Surrogate-model predictions

Q: What does surrogate HSE06 give for sulfur replacing a germanium atom beside arsenic replacing a germanium atom in zinc-blende SiGe (an ordered alloy)?
A: The binding energy (attraction positive) for As_Ge(+1) + S_Ge(+2) → As_Ge–S_Ge(+3) is -0.56 eV.

Q: What does ML-HSE06 give for a complex of silicon on the arsenic site and a N_i interstitial in zinc-blende BAs?
A: The binding energy at E_F = the conduction band's bottom is -0.35 eV.

Task: estimate the ML-predicted HSE06 result for interstitial F next to interstitial N in bixbyite In2O3 (Ia-3).
Answer: binding energy for E_F pinned at the conduction band's bottom 0.04 eV

Task: estimate the estimated HSE06 result for As occupying one P site immediately neighbouring one Nb atom in place of a host In atom in zinc-blende InP.
Answer: binding energy (positive if they attract) (As_P(0) + Nb_In(+2) → As_P–Nb_In(+2)) 0.07 eV

Q: What does estimated HSE06 give for the nearest-neighbour pair of an interstitial Li atom and interstitial O in monoclinic HfO2 (P21/c)?
A: The binding energy of the +1 complex is 0.25 eV.

Q: What does estimated HSE06 give for a complex of gallium in place of one silicon atom and a hydrogen interstitial in low quartz (SiO2)?
A: The binding energy, neutral complex from neutral partners is 6 eV.

Task: estimate the ML-HSE06 result for a Si_Ga substitution paired with a chromium atom at an interstitial site in beta-Ga2O3.
Answer: binding energy, neutral complex from neutral partners 0.04 eV

Task: estimate the ML-estimated HSE06 result for Ti on the Zn sublattice paired with As at a site normally held by Zn at nearest-neighbour distance in sphalerite (ZnS).
Answer: binding energy (attraction positive) for As_Zn(0) + Ti_Zn(0) → As_Zn–Ti_Zn(0) 0.66 eV